Estimates, from a fitted model

For each compound: ML-estimated fundamental gap [electronvolts]; ML-estimated isotropic shear modulus [GPa]
SiTeO4: 4.6 39.4
Cu0.9Hg0.1Rh2O4 [I4_1/amd]: 1.0 40.8
Zn3Ag2P4O14: 4.4 26.9
Ca4Ce2TiAs6: 0.52 33.5
S0.1TeBi2Se1.9 [R-3m]: 0.29 20.4
VIn3Bi6S12F8: 1.3 21.0
Br4Rb6Se: 3.6 7.0
Gd(SbS2)3: 1.2 21.4
CrSbSe2.4S0.6: 0.72 24.1
Ba3GeS1.5Se3.5: 2.4 19.1
Cs2HgFe4S8: 1.0 14.0
PbPO2I: 3.0 18.1
SrLaAgS3: 2.7 28.8
Bi2DyO4F: 2.7 42.4
Sr0.0067Ir0.6633Se2: 0.64 56
PdGa2SiSe6: 1.9 17.4
Mg4InAgBi4Se12: 0.9 20.9
EuY2O4 [Pnma]: 2.7 64
RbCa0.92Ba0.08F3: 10.7 26.6
Al0.09B0.91N: 5.7 166
Sr2Ca2B4S10: 3.3 21.3
Mg0.22Zn0.78WO4 [P2/c]: 3.9 56
TlIn2AgSe4: 1.3 14.8
Tl2Si0.5C0.5O3 [C2/m]: 3.2 12.8
CsCuGeSe3: 1.5 11.6
La1.25Gd0.75Mn2Se2O3: 1.5 43.5
CsNb3(TeO6)2: 3.5 36.0
V2Pb4S6O21: 3.1 21.3
Al2As2Cr4Rb2S15: 1.6 16.4
NaFe2Mo0.9W2.1O12: 2.0 36.3
CdBi0.2Sb0.8ClO2: 3.1 21.0
TiGeTe4: 0.24 18.4